Keep in mind that the ML-estimated highest zone-center phonon frequency of Cu3TeBrO3 is 603 cm⁻¹.
Keep in mind that the ML-estimated compression modulus of HfMn$_{4}$Si$_{8}$ is 155 GPa.